Compound & Symmetry & Case & Method & r2SCAN-BTE orientationally averaged lattice thermal conductivity at 300 K in the isotopically pure limit [W m⁻¹ K⁻¹] \\
\hline
C$_2$GeHfN$_8$Ti$_2$ & P4$_2$/m, #84 & temperature: 300 & ML-r2SCAN meta-GGA & 3.14 \\